ML-r2SCAN+rVV10 predicts that the LaGaO3(010)–K(110) interface (remark: this method failed a lab check) has a work of separation of 1.6 J/m². ML-r2SCAN+rVV10 predicts that the Mo2C(101)–Rh(111) interface (remark: this method failed a lab check) has a work of separation of 4.5 J/m². ML-r2SCAN+rVV10 gives the YB6(111)–Na(110) interface (remark: this method failed a lab check) a work of separation of 0.9 J/m². ML-r2SCAN+rVV10 predicts that the YB6(111)–Cr(110) interface (remark: this method failed a lab check) has a work of separation of 3.2 J/m². ML-r2SCAN+rVV10 predicts that Sn(100) on N-ended Ta2N(−12−11) (ε-Fe2N structure) (remark: this method failed a lab check) has a work of separation of 1.9 J/m². ML-r2SCAN+rVV10 predicts that the TiAl-terminated Ti3AlC(001)–CuAu(101) interface (remark: this method failed a lab check) has a work of separation of 3.0 J/m². ML-r2SCAN+rVV10 gives the Ti-terminated Ti2SnC(0001)–La(111) interface (remark: this method failed a lab check) a work of separation of 2.9 J/m². ML-r2SCAN+rVV10 predicts that the TaB(111)–Pb(001) interface (remark: this method failed a lab check) has a work of separation of 1.7 J/m².